Estimates, from a fitted model

# ML-estimated fundamental band gap [eV]; ML-estimated optical dielectric constant
Mg0.97Al1.386Ga0.594O4: 6.97 2.98
K3GdSi1.88Ge0.12O7 (space group P6_3/mcm): 5.60 2.74
KGdP3.97As0.03O12: 7.08 2.61
Cs2Hg3Ge2S8: 2.80 4.98
FeSi0.98Zr0.02N2: 2.04 6.1
BiS0.08Se0.92Br: 1.57 9.2
TbS0.4Ga2IO3.6: 3.17 4.23
BaO11Pb3Sr4: 1.80 4.63